Rough figures, taken from calculations and perturbed at random

Task: estimate the approximate DFT-HSE06 result for the boron–aluminum complex (BSi–AlSi) in 4H-SiC (P6_3mc).
Answer: pair binding energy ((Al_Si-B_Si)[−1] from Al_Si[−1] + B_Si[0], > 0 is attractive) -0.17 eV

Task: estimate the approximate DFT-HSE06 result for the vacancy–lanthanum complex (VO–LaAl) in sapphire (Al2O3).
Answer: E(+1/0) - E_VBM 4.91 eV

Task: estimate the approximate DFT-HSE06 result for a vacancy of Zn next to interstitial H in zinc-blende ZnSe (F-43m).
Answer: pair binding energy ((V_Zn-H_i)[−1] from V_Zn[−2] + H_i[+1], > 0 is attractive) 1.92 eV

Q: What does approximate DFT-r2SCAN give for diffusion of interstitial indium in HfSiO4 (I4_1/amd) (zircon-type, q=+3)?
A: The Em along [0 0 1] is 0 eV.

Q: What does approximate DFT-HSE06 give for C on Si's site next to Sb on Si's site in diamond cubic Si (Fd-3m)?
A: The E_CBM - E(+1/0) is 0.13 eV.

Q: What does approximate DFT-HSE06 give for an oxygen–gallium divacancy (VO–VGa) in beta-Ga2O3 (C2/m) (remark: v_Ga–v_O can rearrange into a lower defect; v_Ga can rearrange into a lower defect)?
A: The pair binding energy ((V_Ga-V_O)[−1] from V_Ga[−3] + V_O[+2], > 0 is attractive) is 3.73 eV.

Q: What does approximate DFT-HSE06 give for the vacancy–nitrogen complex (VO–NO) in m-ZrO2?
A: The pair binding energy (neutral defects, > 0 is attractive) is 2.56 eV.

Task: estimate the approximate DFT-HSE06 result for diffusion of interstitial silicon in In2O3 (Ia-3) (bixbyite, q=+4).
Answer: E_mig for 3D diffusion 2.44 eV

Q: What does approximate DFT-HSE06 give for the strontium–lanthanum complex (SrHf–LaHf) in monoclinic HfO2 (remark: the host may rearrange around La_Hf–Sr_Hf(0); the host may rearrange around Sr_Hf(0))?
A: The pair binding energy ((La_Hf-Sr_Hf)[0] from La_Hf[0] + Sr_Hf[0], > 0 is attractive) is 0.59 eV.

Q: What does approximate DFT-HSE06 give for the sodium–boron complex (NaMg–BMg) in MgO?
A: The pair binding energy ((B_Mg-Na_Mg)[−2] from B_Mg[−1] + Na_Mg[−1], > 0 is attractive) is 0.1 eV.

Task: estimate the approximate DFT-HSE06 result for the tin–vacancy pair moving on the zinc sublattice in ZnO (q=0).
Answer: migration barrier in the (0 0 1) plane 1.34 eV

Q: What does approximate DFT-HSE06 give for the yttrium–gallium complex (YHf–GaHf) in ordered Hf0.5Zr0.5O2 (Pc) (ordered alloy structure) (remark: the host may rearrange around Ga_Hf–Y_Hf(+2); the host may rearrange around Ga_Hf–Y_Hf(+1))?
A: The E_CBM - E(+2/+1) is 5.26 eV.

Q: What does approximate DFT-HSE06 give for Al on Ga's site next to Zn on Ga's site in wurtzite GaN (P63mc)?
A: The E(0/−1) - E_VBM is 1 eV.

Q: What does approximate DFT-r2SCAN give for diffusion of interstitial cobalt in ZnS (F-43m) (zinc-blende, q=+1, unpaired electrons: 2)?
A: The E_mig for 3D diffusion is 0.35 eV.

Task: estimate the approximate DFT-HSE06 result for the zinc–lithium complex (ZnAl–LiAl) in AlN.
Answer: E_CBM - E(−2/−3) 2.65 eV

Q: What does approximate DFT-HSE06 give for the hydrogen–zirconium complex (H_i–Zr_Y) in bixbyite Y2O3?
A: The E(−1/−2) - E_VBM is 5.81 eV.

Task: estimate the approximate DFT-HSE06 result for the fluorine–aluminum complex (F_i–Al_Zn) in InGaZnO4 (P2/m) (ordered alloy structure) (remark: the host may rearrange around Al_Zn–F_i(+1)).
Answer: E(+1/0) - E_VBM -0.03 eV

Q: What does approximate DFT-HSE06 give for the sulfur–germanium complex (SO–GeSi) in α-quartz SiO2 (remark: the host may rearrange around Ge_Si–S_O(-2))?
A: The pair binding energy ((Ge_Si-S_O)[−2] from Ge_Si[−1] + S_O[0] + e⁻, > 0 is attractive) is 1.9 eV.

Task: estimate the approximate DFT-HSE06 result for an oxygen divacancy (VO–VO) in antiferrodistortive SrTiO3 (remark: sensitive to the host's soft mode; the perfect host can distort, which the reference lacks; v_O–v_O(+4) may not be converged).
Answer: pair binding energy ((V_O-V_O)[+4] from V_O[+2] + V_O[+2], > 0 is attractive) 0.09 eV

Q: What does approximate DFT-HSE06 give for Al on La's site next to Y on La's site in hexagonal La2O3 (P-3m1)?
A: The pair binding energy ((Al_La-Y_La)[0] from Al_La[0] + Y_La[0], > 0 is attractive) is 0.08 eV.

Q: What does approximate DFT-HSE06 give for diffusion of interstitial palladium in Sc2O3 (Ia-3) (bixbyite, q=0)?
A: The E_mig for 3D diffusion is 0.59 eV.

Task: estimate the approximate DFT-r2SCAN result for the carbon–vacancy pair moving on the nitrogen sublattice in BN (P6_3/mmc) (hexagonal, q=0).
Answer: E_mig for 3D diffusion 5.82 eV

Q: What does approximate DFT-r2SCAN give for the silicon–vacancy pair moving on the titanium sublattice in TiN (remark: The lowest form has the vacancy as far from the guest as the definition allows, so they may repel, and be kept together only by the definition)?
A: The E_mig for 3D diffusion is 3.97 eV.